Rough figures, taken from calculations and perturbed at random

crystal; symmetry; system; method; remark; result
diamond cubic Si; Fd-3m; As_Si-Sb_Si complex; approximate HSE06; -; defect-pair binding energy for As_Si(+1) + Sb_Si(+1) → As_Si–Sb_Si(+2) -0.55 eV
wurtzite GaN; -; Mg_Ga-S_N pair; approximate HSE06; -; binding energy associated with Mg_Ga(-1) + S_N(+1) → Mg_Ga–S_N(0) 0.56 eV
monoclinic ZrO2; P21/c; Sc substituting for Zr next to Ti on the Zr site; approximate HSE06; -; binding energy of the neutral pair 0.23 eV
monoclinic HfO2; -; nearest-neighbor pair of a Zr_Hf substitution and Lu replacing a Hf atom; approximate HSE06; -; energy lowering upon pairing, Lu_Hf(+1) + Zr_Hf(0) → Lu_Hf–Zr_Hf(+1) -0.17 eV
zinc-blende GaAs; -; As on Ga's site next to a vacancy of Ga; approximate HSE06; "As_Ga–v_Ga(+1) can rearrange into a lower defect; As_Ga–v_Ga can rearrange into a lower defect; v_Ga can rearrange into a lower defect"; binding energy with the Fermi level at the valence band's top 0.61 eV
bulk 2H-MoS2; -; first-neighbour pair formed by Nb occupying one Mo site and an interstitial H atom; approximate HSE06; -; neutral-state association energy 0.97 eV
theta-Al2O3; -; nearest-neighbor pair of a vacant oxygen site and substitutional magnesium on the aluminum sublattice; approximate HSE06; -; fixed-charge binding energy for Mg_Al(-1) + v_O(+2) → Mg_Al–v_O(+1) 1.64 eV
β-Ga2O3; -; nearest-neighbour configuration of Zn occupying one Ga site and Al substituting for Ga; approximate HSE06; -; pair binding energy (Al_Ga(0) + Zn_Ga(0) → Al_Ga–Zn_Ga(0)) 0.17 eV
4H-SiC; -; F_C substitution paired with an extra, interstitial fluorine atom; approximate HSE06; -; binding energy, neutral complex from neutral partners 5 eV
Ge-I; -; C_Ge-Sb_Ge pair; approximate HSE06; -; fixed-charge binding energy (q = +1) -0.07 eV
h-BN; P63/mmc; Be_B-V_B pair; approximate HSE06; "Be_B–v_B(0) can rearrange into a lower defect; Be_B–v_B(0) has rearranged away from the named sites; Be_B–v_B can rearrange into a lower defect; v_B can rearrange into a lower defect"; pair binding energy (Be_B(0) + v_B(0) → Be_B–v_B(0)) 2.79 eV
zinc-blende BAs; -; Be_B substitutional defect next to a vacancy on the As sublattice; approximate HSE06; "Be_B–v_As can rearrange into a lower defect; v_As(+1) can rearrange into a lower defect"; binding energy (Fermi level at the valence band's top) 1.86 eV
HfSiO4; I41/amd; nearest-neighbour pair of Ti substituting for Hf and an empty Si lattice site; approximate HSE06; "the host may rearrange around Ti_Hf–v_Si(-5); Ti_Hf–v_Si(-5) may not be converged; Ti_Hf–v_Si can rearrange into a lower defect; v_Si(-4) may not be converged; v_Si can rearrange into a lower defect"; defect-pair binding energy for Ti_Hf(-1) + v_Si(-4) → Ti_Hf–v_Si(-5) -0.69 eV
wurtzite AlN; P63mc; complex of substitutional Li on the Al sublattice and a S_N substitution; approximate HSE06; -; stabilization energy of the pair in Li_Al(-2) + S_N(+1) → Li_Al–S_N(-1) 2.29 eV
alpha-quartz GeO2; P3121; Si on Ge's site next to interstitial H; approximate HSE06; -; binding energy when E_F lies at mid-gap -0.27 eV
zircon, ZrSiO4; -; Al on Si's site next to P on Si's site; approximate HSE06; -; complex binding energy for total charge +1 0.21 eV